## BeTa/a-Al2O3 stack, with 2 O/nm² at the interface
ML-r2SCAN results
remark: a learned potential made the glass; this method failed a lab check
EWF: 3.89 eV

## Pb3Os/a-HfO2 stack
ML-r2SCAN results
remark: a learned potential made the glass; this method failed a lab check
EWF: 4.14 eV